Estimates from a network trained on simulations for real and hypothetical materials

* monolayer BiOI on HfN(100): ML-r²SCAN+rVV10 work of adhesion W_adh for rigid separation 0.96 J/m²